Surrogate-model predictions

We ran surrogate HSE06 on Sb on In's site next to interstitial Li in zinc-blende InP (F-43m) and found that its binding energy (positive if they attract) (Fermi level at the valence band's top) is -0.71 eV.
We ran estimated HSE06 on Ag on C's site next to interstitial Be in 4H-SiC (P63mc) (remark: shallow levels aren't counted) and found that its transition level above valence band (+1/0) is 1.17 eV.
We ran surrogate r2SCAN on S migration by the interstitial mechanism in ZrO2 (P21/c) (monoclinic, charge 0) and found that its migration barrier is 1.75 eV.
When Ge at a substitutional site complexed with Pd at a substitutional site in Si is calculated with estimated HSE06 (remark: shallow levels aren't counted), the transition level above valence band (+1/0) is 0.32 eV.
We ran ML-predicted HSE06 on As on C's site next to Bi on C's site in C (Fd-3m) (remark: shallow levels aren't counted) and found that its transition level above valence band (0/-1) is 4.78 eV.
We ran estimated HSE06 on Al incorporated on the Y sublattice complexed with Ga incorporated on the Y sublattice in cubic Y2O3 (remark: shallow levels aren't counted) and found that its transition level below conduction band (-2/-3) is 0 eV.
When Ge-vacancy-assisted migration of Ge-site In in GeO2 (P42/mnm) (rutile, net charge -5) is calculated with ML-predicted r2SCAN, the migration barrier is 2.55 eV.
When Pd_i diffusion in GaAs (doubly positive) is calculated with surrogate r2SCAN, the migration barrier is 0.67 eV.
When Te incorporated on the N sublattice complexed with Ti incorporated on the Al sublattice in AlN is calculated with ML-estimated HSE06 (remark: shallow levels aren't counted), the transition level below conduction band (+2/+1) is 2.83 eV.
We ran ML-estimated HSE06 on Te incorporated on the S sublattice complexed with a Mo vacancy in 2H-MoS2 and found that its binding energy (positive if they attract) (between neutral defects) is 1.31 eV.
We ran surrogate HSE06 on P incorporated on the O sublattice complexed with W incorporated on the Sn sublattice in α-SnO and found that its binding energy (positive if they attract) (between neutral defects) is 1.33 eV.
When Pt incorporated on the Ge sublattice complexed with a Ge self-interstitial in zinc blende SiGe (an ordered alloy) is calculated with surrogate HSE06 (remark: shallow levels aren't counted), the transition level above valence band (+1/0) is 0.26 eV.
When N on O's site next to N on O's site in monoclinic HfO2 (P21/c) is calculated with ML-estimated HSE06 (remark: shallow levels aren't counted), the transition level above valence band (+1/-2) is 2.59 eV.
We ran ML-predicted HSE06 on N incorporated on the O sublattice complexed with a Co interstitial in rhombohedral AlLaO3 (R-3c) (remark: shallow levels aren't counted) and found that its transition level above valence band (+6/+4) is 0.71 eV.
We ran surrogate HSE06 on Cl on N's site next to Na on Ga's site in wurtzite GaN (P63mc) and found that its binding energy (positive if they attract) (Cl_N(+2) + Na_Ga(-1) → Cl_N–Na_Ga(+1)) is 1.83 eV.
We ran ML-predicted r2SCAN on Cr_i diffusion in CdTe (net charge 0) and found that its migration barrier is 0.64 eV.